| formula | theory | remark | elastic modulus [GPa] |
|---|---|---|---|
| amorphous Si40S60 | ML-r²SCAN+rVV10 | a learned potential made the glass | 16.8 |
| melt-quenched amorphous In$_{32.4}$Al$_{4.8}$La$_{2.8}$O$_{60}$ | ML-r²SCAN+rVV10 | a learned potential made the glass | 107 |
| amorphous B23Ga59H18 at 2.383 g/cm³ | ML-r²SCAN+rVV10 | a learned potential made the glass | 123 |
| melt-quenched amorphous hafnium-boron-oxygen-hydrogen (15 at.% Hf, 42 at.% B, 7 at.% O and 36 at.% H, density 2.124 g/cm³) | ML-r²SCAN+rVV10 | a learned potential made the glass | 182 |
| melt-quenched amorphous silicon-tellurium-sulfur (17 at.% Si, 29 at.% Te and 54 at.% S) | ML-r²SCAN+rVV10 | a learned potential made the glass | 14.5 |
| amorphous Cu75W25 oxide | ML-r²SCAN+rVV10 | a learned potential made the glass | 54 |
| melt-quenched amorphous Si$_{31.7}$Ca$_{2.4}$O$_{65.9}$ | ML-r²SCAN+rVV10 | a learned potential made the glass | 68 |
| melt-quenched amorphous Sn$_{18.5}$In$_{7.7}$Ge$_{6.6}$Ga$_{2.1}$O$_{65}$ | ML-r²SCAN+rVV10 | a learned potential made the glass | 113 |
| melt-quenched amorphous silver-germanium-selenium-sulfur (28 at.% Ag, 15 at.% Ge, 8 at.% Se and 49 at.% S) | ML-r²SCAN+rVV10 | a learned potential made the glass | 32.7 |
| melt-quenched amorphous B$_{24.1}$Zr$_{7.1}$Mg$_{6.3}$Si$_2$O$_{60.6}$ | ML-r²SCAN+rVV10 | a learned potential made the glass | 70 |
| amorphous La42Ti35Zn23 oxide | ML-r²SCAN+rVV10 | a learned potential made the glass | 93 |
| amorphous tantalum-zirconium-gallium (76 at.% Ta, 13 at.% Zr and 11 at.% Ga) | ML-r2SCAN meta-GGA | a learned potential made the glass; the modulus is about 15% above a fully relaxed glass's | 126 |